Estimates, from a fitted model

# ML-estimated energy gap [eV]; ML-estimated bulk modulus [gigapascals]
Nd2MgZnO5, 4.69 140
GaBiS3 (Pnma), 1.79 36
ErTaSn3S10Pb3, 1.14 44
MnTe0.8O0.2 (F-43m), 1.72 39
AgLaSiSe4, 2.45 43
LaZn3P1.17As1.83, 0.28 67
LiIn1.97Ga0.03CuSe4, 1.46 44
In8Te13.55S1.45, 0.98 24
Sr0.3Pb0.7O, 2.79 34
Na2InBSe4 (I-4), 2.49 29
Pt0.96Ge0.04S2, 0.97 50
Ag3AsSe4 (P-43m), 0.84 42
CdScPSe (R3m), 1.70 65
Hf2SN2 (P63/mmc), 3.13 180
Mg0.67Zn0.33O, 5.42 160
Eu5P5S12, 1.98 38
Tl6SeBr4, 1.94 18
antimonyl bromide, 2.99 25
AsRuSe, 0.99 130
SnSe0.08S1.92, 2.10 30
Ca2Al0.1ZnRh0.9O6, 1.06 140
Gd2S2.7Se0.3, 2.57 79
Li2NiGe3Se8, 1.56 30
BaEuFe4O8, 1.80 100